{"formula": "tetragonal BaTh3Zn2 intermetallic", "sg": "P4/mmm", "xc": "ML-r2SCAN", "unscreened plasma energy of the conduction electrons [eV]": 3.34}
{"formula": "hexagonal rhodium hafnium antimonide (Rh2HfSb)", "sg": "P63/mmc", "xc": "ML-r2SCAN", "unscreened plasma energy of the conduction electrons [eV]": 4.04}
{"formula": "MgIrN", "sg": "P42/mmc", "xc": "ML-r2SCAN", "unscreened plasma energy of the conduction electrons [eV]": 6.50}
{"formula": "tetragonal Ta2Rh intermetallic", "sg": "I4/mmm", "xc": "ML-r2SCAN", "unscreened plasma energy of the conduction electrons [eV]": 5.41}
{"formula": "monoclinic Ca8MgInCu intermetallic", "sg": "P2/m", "xc": "ML-r2SCAN", "unscreened plasma energy of the conduction electrons [eV]": 2.57}
{"formula": "orthorhombic Pd5Ag intermetallic", "sg": "Amm2", "xc": "ML-r2SCAN", "unscreened plasma energy of the conduction electrons [eV]": 5.13}
{"formula": "orthorhombic LaAu10Sn intermetallic", "sg": "Pmmm", "xc": "ML-r2SCAN", "unscreened plasma energy of the conduction electrons [eV]": 4.23}
{"formula": "RhMnZn2", "sg": "R3m", "xc": "ML-r2SCAN", "unscreened plasma energy of the conduction electrons [eV]": 4.81}
{"formula": "orthorhombic Mg2ZrIr intermetallic", "sg": "Cmcm", "xc": "ML-r2SCAN", "unscreened plasma energy of the conduction electrons [eV]": 3.46}
{"formula": "monoclinic Th6Bi2PTe3", "sg": "C2/m", "xc": "ML-r2SCAN+rVV10", "unscreened plasma energy of the conduction electrons [eV]": 2.61}
{"formula": "tetragonal Ta2Si3As", "sg": "P4/nmm", "xc": "ML-r2SCAN", "unscreened plasma energy of the conduction electrons [eV]": 3.48}
{"formula": "tetragonal thorium vanadium silver antimonide (Th5V7Ag7Sb10)", "sg": "P4/nmm", "xc": "ML-r2SCAN", "unscreened plasma energy of the conduction electrons [eV]": 1.88}
{"formula": "trigonal strontium calcium nickel phosphide (SrCaNi2P2)", "sg": "P-3m1", "xc": "ML-r2SCAN", "unscreened plasma energy of the conduction electrons [eV]": 4.57}
{"formula": "tetragonal barium osmium silicide (BaOsSi)", "sg": "P4/nmm", "xc": "ML-r2SCAN", "unscreened plasma energy of the conduction electrons [eV]": 1.94}
{"formula": "orthorhombic La6V3In2Fe3Ir19", "sg": "Cmm2", "xc": "ML-r2SCAN", "unscreened plasma energy of the conduction electrons [eV]": 2.09}
{"formula": "tetragonal BaTiPt2Al intermetallic", "sg": "I-4m2", "xc": "ML-r2SCAN", "unscreened plasma energy of the conduction electrons [eV]": 2.89}
{"formula": "tetragonal Ni6SbTe2", "sg": "I-4m2", "xc": "ML-r2SCAN+rVV10", "unscreened plasma energy of the conduction electrons [eV]": 4.10}
{"formula": "monoclinic tantalum gold carbide (Ta3AuC)", "sg": "C2", "xc": "ML-r2SCAN", "unscreened plasma energy of the conduction electrons [eV]": 2.82}
{"formula": "tetragonal Ca2Hf5Fe20Cu3 intermetallic", "sg": "P-4m2", "xc": "ML-r2SCAN", "unscreened plasma energy of the conduction electrons [eV]": 3.01}
{"formula": "tetragonal magnesium rhodium bismuth boride (Mg2Rh4Bi2B)", "sg": "I4/mmm", "xc": "ML-r2SCAN", "unscreened plasma energy of the conduction electrons [eV]": 4.01}
{"formula": "hexagonal CMnSi", "sg": "P63/mmc", "xc": "ML-r2SCAN", "unscreened plasma energy of the conduction electrons [eV]": 2.83}
{"formula": "Sc10Ti13N27", "sg": "C2/m", "xc": "ML-r2SCAN", "unscreened plasma energy of the conduction electrons [eV]": 2.08}
{"formula": "La5NiSe4", "sg": "C2/m", "xc": "ML-r2SCAN+rVV10", "unscreened plasma energy of the conduction electrons [eV]": 2.14}
{"formula": "cubic aluminum titanium nitride (AlTi3N4)", "sg": "Pm-3m", "xc": "ML-r2SCAN", "unscreened plasma energy of the conduction electrons [eV]": 6.82}
{"formula": "hexagonal La5Au3 intermetallic", "sg": "P63/mcm", "xc": "ML-r2SCAN", "unscreened plasma energy of the conduction electrons [eV]": 2.28}
{"formula": "cubic TiMo4Rh intermetallic", "sg": "F-43m", "xc": "ML-r2SCAN", "unscreened plasma energy of the conduction electrons [eV]": 4.44}
{"formula": "orthorhombic In15GeSi4", "sg": "Immm", "xc": "ML-r2SCAN", "unscreened plasma energy of the conduction electrons [eV]": 6.10}
{"formula": "orthorhombic Nb2RhIr5 intermetallic", "sg": "Pbam", "xc": "ML-r2SCAN", "unscreened plasma energy of the conduction electrons [eV]": 4.98}
{"formula": "tetragonal MnPd6Al intermetallic", "sg": "P4/mmm", "xc": "ML-r2SCAN", "unscreened plasma energy of the conduction electrons [eV]": 4.97}
{"formula": "Zr12Co10PtRh3", "sg": "P-3m1", "xc": "ML-r2SCAN", "unscreened plasma energy of the conduction electrons [eV]": 3.14}
{"formula": "Mg2Pt3Zn2", "sg": "C2/m", "xc": "ML-r2SCAN", "unscreened plasma energy of the conduction electrons [eV]": 6.11}
{"formula": "TaVN", "sg": "P3m1", "xc": "ML-r2SCAN", "unscreened plasma energy of the conduction electrons [eV]": 5.27}